At the ML-r²SCAN+U and HSE06 level, As1 Fe1 O7 Sr3 (space group I4mm, No. 107) shows a largest longitudinal g of 79 mV m/N.
At the ML-r²SCAN+rVV10 level, Bi2 Cu1 La4 Se1 (space group P2/m, No. 10) shows an elastic constant (C12) of 36 GPa.
According to ML-r²SCAN, Al1 Ir3 (space group Pnma, No. 62) has a vibrational free energy (1000 K) of -384 meV/atom.
At the ML-r²SCAN level, Au2 Ba1 Ge1 Mg1 (space group I-4m2, No. 119) shows a rms Fermi velocity of 5.82 ×10⁵ m/s.
According to ML-r²SCAN+U, ZnFeNiAg2F9 (space group Pmmn) has a gap slope with pressure of -60 meV/GPa.
At the ML-GW (G0W0 from r²SCAN) level, Be1 Hf1 N1 P1 (space group Cc, No. 9) shows a predicted band gap with spin-orbit coupling of 1.82 eV.
At the ML-r²SCAN + spin-orbit coupling level, C24H20Cl2P4 (space group P-1, No. 2) shows a valence spin splitting of 0.00 meV.
At the ML-r²SCAN level, CaAu2GaAl (space group Cmcm) shows a states at Fermi level with spin-orbit coupling of 0.389 per eV per atom.